Machine-learning estimates, not calculations

Calculations on the N_O-V_Hf complex in monoclinic HfO2 with ML-HSE06 (remark: shallow levels aren't counted) yield a thermodynamic charge transition level (-3/-5) from the valence band of 3.26 eV.

With ML-estimated HSE06, we obtain for As on the Al site paired with a Li atom occupying an Al site in θ-Al2O3 (remark: shallow levels aren't counted) an energy of the +1/0 transition above the valence band top of 0.71 eV.

Calculations on the +3 state of diffusing Mn interstitials in zinc-blende GaSb with estimated r2SCAN yield a hopping barrier for long-range diffusion of 0.81 eV.

Calculations on the Br_O–V_O complex, q = -1 in wurtzite BeO with estimated r2SCAN yield an energy barrier for diffusion (excluding formation) of 5.51 eV.

With estimated HSE06, we obtain for Mn on In's site next to interstitial C in bixbyite In2O3 a Fermi-level-dependent binding energy at the conduction band's bottom of 0.99 eV.

Calculations on interstitial Ga atoms with charge -1 in AlAs (zinc-blende) with ML-estimated r2SCAN yield a migration energy of 1.04 eV.

Calculations on As on N's site next to Sn on Al's site in wurtzite AlN with surrogate HSE06 (remark: shallow levels aren't counted) yield a +4/+3 ionization level above the VBM of 0.04 eV.

Calculations on Li on Ga's site next to Mo on Ga's site in hexagonal GaN with estimated HSE06 yield a charge-neutral pair binding energy of 4.39 eV.